Estimated by a model fitted to DFT

According to ML-estimated r²SCAN+rVV10, P-6m2 WC(10-10) on Pm-3m TiIr3(100) has a work of separation of 5.7 J m-2.